Estimates, from a fitted model

# ML-estimated coefficient of thermal expansion [10⁻⁶/K]; ML-estimated volume per atom [Å³]; ML-estimated room-temperature thermal conductivity [W m⁻¹ K⁻¹]; ML-estimated formation enthalpy [eV/atom]
SnCa6S8 14.5 23.4 2.21 -2.04
Nd0.01VSm0.99O4 (I4_1/amd, No. 141) 4.7 14.02 7.6 -3.18
Dy1.6La0.4Zr2O7 (Fd-3m, No. 227) 8.8 13.40 1.59 -3.85
Au3Si 16.6 16.42 29.5 -0.03
Ti0.6Ta0.4 7.7 17.72 12.2 -0.02
ordered Na1.5Li0.5O 27.1 12.56 5.9 -1.57
Cu0.61Al2.21Eu0.05O4 6.4 9.38 7.6 -3.02
Ti2InC0.95Si0.05 9.3 15.04 40.8 -0.73
SCd5Ni 18.5 20.0 26.4 -0.21
Tb2Si3O9 6.3 12.85 2.87 -3.50
Cd2TlGaTe4 11.9 31.3 0.60 -0.43
KHoW2O8 10.3 13.08 2.89 -2.72
Ti1.39Cu0.61 11.2 15.50 23.6 -0.08
Li2TeP2O9 14.3 11.74 2.75 -2.18
W2Mn2O7 (Fd-3m, No. 227) 7.0 11.62 4.01 -2.17
GeWO4 5.4 10.74 6.5 -1.97
YbKS2O8 14.5 13.38 2.93 -2.31
ZrW2S8 6.2 25.7 2.29 -0.76
Mo0.86V0.14 6.0 15.23 121 -0.07
Pd3Sr2O8 (R-3m, No. 166) 9.3 13.72 5.4 -1.40
Ni3Cr2Sc6Y2O18 9.6 10.89 2.94 -3.11
Ni13Pr 12.2 12.30 40.2 -0.12
Li0.25Rb0.75F 31.4 19.24 1.13 -2.94
FeK4O3 23.5 20.3 2.01 -1.50